Values estimated by a neural network for known or invented materials (not simulated directly):

When single-layer GaS/Cu3Au(111) is calculated with ML-r2SCAN+rVV10 with HSE06 band edges (remark: this method failed a lab check), the barrier height ΦBn is 0.63 eV. When β-Al0.5In0.5GaO3/β-Al0.25Ga1.75O3 on β-AlGaO3(001) is calculated with an ML model of a dielectric-dependent hybrid + SOC (remark: this method failed a lab check), the conduction band offset ΔEc (positive if lower in β-Al0.5In0.5GaO3) is 0.35 eV. We ran ML-r2SCAN+D3 on a-Se71Si18Ge11 (remark: a learned potential made the glass) and found that its predicted band gap excluding tail states is 1.98 eV. When the (111) face of Pd4Ga3Zr3Na9 (Fm-3m) is calculated with ML-RPBE, the E_ads(N) from RPBE is -1.13 eV. When P21/c La2SiO5(010) on R-3m RbErS2(0001) is calculated with ML-r2SCAN+rVV10 with HSE06 band edges (remark: 4f levels left out), the valence band offset ΔEv (positive if lower in RbErS2) is -3.51 eV. We ran ML-DFT-r2SCAN on Ti6PtN4 (Cmcm) (remark: without LO-TO splitting) and found that its highest phonon wavenumber at q = 0 (without LO–TO splitting) is 626 cm⁻¹. When the (301) face of Ac4Si2B2O13 (I-4) (from the bulk band edges) is calculated with ML-DFT-HSE06, the IP is 6.83 eV. When RhNiNb2 (P4/mmm) is calculated with ML-DFT-r2SCAN, the predicted band gap is 0.00 eV. When SnCs5P3 (Pnma) is calculated with ML-DFT-r2SCAN (remark: without LO-TO splitting), the highest phonon wavenumber at q = 0 (without LO–TO splitting) is 337 cm⁻¹. When β-(Al0.375Ga0.625)2O3/β-AlIn0.5Ga0.5O3, coherently strained to (001)-oriented β-Al1.25In0.5Ga0.25O3 is calculated with an ML model of a dielectric-dependent hybrid + SOC (remark: this method failed a lab check), the conduction band offset ΔEc (positive if lower in β-Al0.75Ga1.25O3) is -0.44 eV. When a-Ge56Te28Se16 is calculated with ML-r2SCAN with HSE06's shift (remark: a learned potential made the glass; this method failed a lab check), the predicted optical gap E_opt from Tauc extrapolation is 0.41 eV. When WMoCd6O12 (R-3) is calculated with ML-DFT-r2SCAN, the B0 is 139 GPa. We ran ML-r2SCAN+rVV10 on UPaNa2Se6 (Fm-3m) and found that its CBM effective mass is 4.7 m_e. We ran ML-r2SCAN+rVV10 on a film of Co(0001) on B-terminated AlB2(10−14) (remark: this method failed a lab check) and found that its work of separation (WoS) is 3.57 J/m². When the (11-20) face of La2TaP3WN (R3m) is calculated with ML-DFT-r2SCAN, the E_surf is 1.31 J/m². We ran ML-DFT-r2SCAN on the crystalline Hf3TiC4/a-SiO2 interface (remark: a learned potential made the glass; this method failed a lab check) and found that its effective work function (EWF) is 4.47 eV.